Estimates, from a fitted model

# ML-estimated formation enthalpy per atom [eV/atom]; ML-estimated bulk modulus [gigapascals]; ML-estimated elastic modulus [GPa]; ML-estimated melting temperature [K]; ML-estimated highest phonon frequency [meV]
AgIrS2 | -0.33 90 74 1435 48.3
Y2Si17 | -0.15 90 140 1204 57.7
aluminum monoiodide (AlI) | -0.49 17 26.7 738 35.2
rubidium tetrathioarsenate (Rb3AsS4) | -1.05 17 16.4 913 54.2
WSeO6 (P21/c) | -1.40 35 74 844 133
Li2N2O4 | -1.00 26 38.3 524 171
Hf3Al2 | -0.40 120 188 2004 54.0
Ru2ErSb | -0.61 170 202 2015 27.1